Surrogate-model predictions

hexagonal Ru(10-10)/hexagonal PdTe(10-11) by ML-estimated r2SCAN+rVV10 → work of separation 2.87 J/m²
orthorhombic SrHfO₃(010)/cubic PtAs₂(100) by ML-estimated r2SCAN+rVV10 → work of separation 1.13 J/m²
tetragonal In(101)/orthorhombic GeS(100) by ML-estimated r2SCAN+rVV10 (remark: this method failed a lab check: work of separation) → work of separation 0.51 J/m²
Fd-3m LuRh2(100) on Pm-3m VIr3(100) by ML-estimated r2SCAN+rVV10 → work of separation 5.29 J/m²
hexagonal AuSn(10-10)/tetragonal PtS(101) by ML-estimated r2SCAN+rVV10 (remark: this method failed a lab check: work of separation) → work of separation 1.29 J/m²
cubic GaAs(110)/orthorhombic RuSb₂(110) by ML-estimated r2SCAN+rVV10 → work of separation 0.74 J/m²
hexagonal TaB₂(10-11)/cubic Xe(110) by ML-estimated r2SCAN+rVV10 (remark: this method failed a lab check: work of separation) → work of separation 0.22 J/m²
cubic HoMg(100)/orthorhombic LaGaO₃(100) by ML-estimated r2SCAN+rVV10 (remark: this method failed a lab check: work of separation) → work of separation 2.73 J/m²
orthorhombic As₂O₅(100)/cubic LiI(100) by ML-estimated r2SCAN+rVV10 → work of separation 1.29 J/m²
cubic TbMg(110)/orthorhombic CrB(111) by ML-estimated r2SCAN+rVV10 → work of separation 3.03 J/m²
tetragonal Pt₂Si(112)/tetragonal CoF₂(100) by ML-estimated r2SCAN+rVV10 (remark: this method failed a lab check: work of separation) → work of separation 0.64 J/m²
Fm-3m Ir(110) on I41/amd YSi2(103) by ML-estimated r2SCAN+rVV10 → work of separation 4.5 J/m²
orthorhombic BaZnF₄(010)/orthorhombic Sc₂Te₃(001) by ML-estimated r2SCAN+rVV10 → work of separation 0.72 J/m²
Cu(001) on top of MoC(10−10) (tungsten carbide type) by ML-estimated r2SCAN+rVV10 (remark: this method has passed no lab check, and failed one on pairs that react) → work of separation 3.77 J/m²
monoclinic NdSe₂(100)/cubic PtAs₂(100) by ML-estimated r2SCAN+rVV10 → work of separation 1.04 J/m²
orthorhombic NbB(010)/tetragonal MnPt(110) by ML-estimated r2SCAN+rVV10 → work of separation 4.07 J/m²